Predictions of a model fitted to DFT for known or invented materials (not simulated directly)

[ML-r2SCAN meta-GGA] In3Sc3P2O2F20 (space group P-1): magnetization M = 0.000 Bohr magnetons per atom
[ML-r2SCAN meta-GGA] AlAgZr (space group Cmcm): magnetization M = 0.001 Bohr magnetons per atom